## TaRh3/c-BN(001)
ML-r2SCAN with HSE06 band edges results
remark: this method failed a lab check
Schottky barrier height for electrons: 3.33 eV

## tetragonal Na2WSe4 (space group I-42m)
ML-vdW-DF-cx results
formation enthalpy: -0.63 eV per atom

## Cu(110) (Fm-3m)/AgAlTe2(110) (I-42d) interface
ML-r2SCAN+rVV10 with HSE06 band edges results
remark: this method failed a lab check
Schottky barrier height for electrons: 1.03 eV

## triclinic ZnNiVO4 (space group P1)
ML-r2SCAN+U and HSE06 results
static εr: 15.6

## monoclinic LiAuSe(110) surface (space group C2/m)
ML-DFT (r2SCAN) results
specific surface energy: 0.25 J m⁻²

## tetragonal MnRh2Ga3 (space group P4/mmm)
ML-DFT (r2SCAN) results
plasma energy ħω_p: 3.90 eV

## tetragonal BeSi3As2 (space group P-4m2)
ML-hybrid DFT (HSE06) results
predicted electronic band gap: 1.03 eV

## Cu15Si4(100) (I-43d) grown on Co2Al9(001) (P21/c)
ML-r2SCAN+rVV10 results
remark: this method failed a lab check
ideal work of separation: 3.18 J m⁻²